{"formula": "NaPrS2", "sg": "#166", "case": "absolute temperature 300 K", "xc": "ML-r²SCAN", "isotopically pure κ_ph [W m-1 K-1]": 3.1}